Machine-learning estimates, not calculations

cubic TiRu(111) grown on cubic TiN(100) by surrogate r2SCAN+rVV10 => work of separation 2.6 J/m2
Fm-3m CsH(100) on F-43m HfPdSn(100) by surrogate r2SCAN+rVV10 => work of separation 1.2 J/m2
hexagonal Ta2GaC(0001) grown on CsCl-type ThTe(110) by surrogate r2SCAN+rVV10 => work of separation 2.9 J/m2
A15 Nb3Au(110) grown on cubic LuRh2(110) by surrogate r2SCAN+rVV10 => work of separation 5.5 J/m2
cubic Si(110) grown on cubic Mg2Ge(110) by surrogate r2SCAN+rVV10 => work of separation 1.9 J/m2
rhombohedral PdCoO2(0001) grown on β-W(110) by surrogate r2SCAN+rVV10 => work of separation 5.9 J/m2
fcc Al(111) grown on tetragonal K2MgH4(001) by surrogate r2SCAN+rVV10 (remark: this method failed a lab check: work of separation) => work of separation 0.3 J/m2
Pnma NdBO3(101) on I-42d SiO2(001) by surrogate r2SCAN+rVV10 => work of separation 2.2 J/m2
trigonal Ti3O(0001) grown on tetragonal CuAu(110) by surrogate r2SCAN+rVV10 => work of separation 4.5 J/m2
cubic LuMg(100) grown on tetragonal TiAl3(101) by surrogate r2SCAN+rVV10 => work of separation 3 J/m2
fcc Pd(111) grown on trigonal SiTe2(0001) by surrogate r2SCAN+rVV10 => work of separation 2.2 J/m2
orthorhombic CoGe2(110) grown on antiperovskite Ti3AlN(100) by surrogate r2SCAN+rVV10 => work of separation 3.7 J/m2